A fitted model's guesses for materials that may not exist:

Formula & Symmetry & Theory & m_h* [m_e] \\
\hline
MnGaSbO6 & P42nm, No. 102 & ML-r2SCAN+U & 1.83 \\
KBH4 & P42/nmc & ML-r²SCAN & 3.4 \\
Pb2Bi2S5 & Aem2, No. 39 & ML-r²SCAN & 0.65 \\
Rb6BaI8 & Fm-3m, No. 225 & ML-r2SCAN+rVV10 & 4.7 \\
C13H10FNO & P-1 & ML-r2SCAN+rVV10 & 8.8 \\
SrThAs2 & R-3m & ML-r2SCAN+rVV10 & 0.58 \\
Ca2CrVO6 & Fm-3m, No. 225 & ML-r2SCAN+U & 2.39 \\
La2SnO4 & P212121, No. 19 & ML-r2SCAN+rVV10 & 1.95 \\
Al72PoO71N24 & Cm, No. 8 & ML-r²SCAN & 7.2 \\
TeCrO(SeO3)2 & Cmcm, No. 63 & ML-r2SCAN+rVV10 & 5.1 \\
Cr4(P2S6)3 & P21/c, No. 14 & ML-r2SCAN+rVV10 & 3.7 \\
Na2Bi5AuO11 & P4/mbm & ML-r²SCAN & 1.95 \\